According to ML-r2SCAN+rVV10 with HSE06 band edges, corundum-structured In₂O₃ (112̄0) with a Ni (111) overlayer has an electron barrier of -0.41 eV.

According to ML-r2SCAN+rVV10, the Pd (100)/ML WSSe (S side down) contact has a unrelaxed work of separation of 1.50 J/m².

According to ML-r2SCAN with HSE06 band edges, YAg/AlP (110) (remark: this method failed a lab check) has an electron barrier of 0.40 eV.

At the ML-DFT-r2SCAN level, NiYBaSe₃ in C2/m shows an estimated band gap of 0.10 eV.

At the ML-r2SCAN+rVV10 with HSE06 band edges level, the NaAlF₄ (010) [Cmcm]/Al₂O₃ (011̄2) [R3̄c] heterojunction shows a valence offset (film less substrate) of -3.13 eV.

At the ML-r2SCAN+rVV10 level, an YAg (110) [Pm3̄m]/Cu₂CdGeTe₄ (110) [I4̄2m] stack (remark: this method failed a lab check) shows a work of separation of 1.89 J/m².

At the ML-DFT-r2SCAN level, LiSrYS3 in C2/m (remark: without LO-TO splitting) shows a highest zone-center phonon frequency of 357 cm-1.

At the ML-r2SCAN+rVV10 level, LaTiBi3 in Pbcm shows an estimated band gap of 0.00 eV.